formula & space group & theory & remark & result \\
\hline
SrHf0.5Sn0.5O3/CaSnO3 on KTa0.75Nb0.25O3(001) & - & an ML model of a dielectric-dependent hybrid + spin-orbit coupling & this method failed a lab check & valence band offset (SrHf$_{0.5}$Sn$_{0.5}$O$_{3}$ relative to CaSnO$_{3}$) 0.1 eV \\
W$_{5}$Bi$_{2}$O$_{13}$ & P$\bar{1}$ & ML-r2SCAN+rVV10 & - & shear modulus of elasticity 67 GPa \\
Ti$_{2}$HfBi$_{2}$Rb$_{2}$O$_{10}$ & P2$_{1}$/c & ML-r2SCAN+rVV10, without spin-orbit coupling, averaged at 300 K, over all directions & - & mean hole effective mass m$_{h}$* 6 m0 \\
glassy Si$_{0.58}$Al$_{0.42}$O$_{x}$N$_{y}$ (N/(N+O) = 0.28) & - & an ML model of a learned potential & - & mass density (ρ) 2.7 g/cm^3 \\
In$_{0.6875}$Ga$_{0.3125}$As$_{0.75}$P$_{0.25}$/Ga$_{0.625}$In$_{0.375}$As heterojunction on a (001) InAs substrate & - & ML-HSE06 + spin-orbit coupling & this method failed a lab check & valence band offset (In$_{0.6875}$Ga$_{0.3125}$As$_{0.75}$P$_{0.25}$ relative to In$_{0.375}$Ga$_{0.625}$As) -0.2 eV \\
amorphous Co75Ge25 oxide & - & ML-r2SCAN+rVV10 & a learned potential made the glass & modulus of elasticity in tension 92 GPa \\
HfO$_{2}$–MgHf interface & - & ML-DFT-r2SCAN & a learned potential made the glass & work of separation W$_{sep}$ without relaxation 2.3 J m-2 \\
Ga$_{6}$Cu$_{10}$Si$_{18}$Sn$_{9}$ & P$\bar{6}$m2 & ML-DFT-r2SCAN & - & shear modulus of elasticity 42 GPa \\